Estimates from a network trained on simulations for materials that may not exist (not simulated directly)

[ML-r2SCAN+U] BaCu3CoO8 [No. 166]: saturation magnetization = 0.048 T
[ML-r²SCAN] Ni6RuPt5 [No. 123]: saturation magnetization = 0.608 T
[ML-r²SCAN] Ti6MnSe2 [No. 189]: saturation magnetization = 0.149 T
[ML-r2SCAN+U] Li6CuBi4O10 [P-1]: saturation magnetization = 0.015 T